Machine-learning estimates for real and hypothetical materials (not simulated directly):

Calculations on Ni7(SiO3)6Cl2 (R-3) with ML-HSE06 yield a high-frequency dielectric constant of 3.1.
With ML-HSE06, we obtain for KTl2OsBr8 (P-1) a predicted band gap E_g of 0.9 eV.
Calculations on Yb(IO3)3·2H2O (P-1) with ML-r2SCAN+rVV10 yield an effective mass of electrons of 44 m_e.
Calculations on the Sr0.5Ca0.5SnO3/LaGa0.5Sc0.5O3 heterojunction, pseudomorphic on KNbO3(001) with an ML model of a dielectric-dependent hybrid with spin–orbit coupling (remark: this method failed a lab check) yield a barrier height for holes going from Sr0.5Ca0.5SnO3 to LaGa0.5Sc0.5O3 of -0.8 eV.
Calculations on Mg2Pd3Ru3S7O7 (Cm) with ML-HSE06 yield a predicted band gap E_g of 0.3 eV.
Calculations on MgTe (10-10) with a CaMoO4 (112) overlayer with ML-r2SCAN+rVV10 (remark: this method failed a lab check) yield a work of interfacial separation of 0.7 J/m².
Calculations on amorphous Al69Si31 oxynitride with 14% N with ML-r2SCAN+rVV10 (remark: a learned potential made the glass) yield an E of 144 GPa.
With ML-r²SCAN, we obtain for a neutral sulfur monovacancy in Th4Ge3S (R-3m) (sulfur-rich environment) a defect formation enthalpy ΔH_f of 4.9 eV.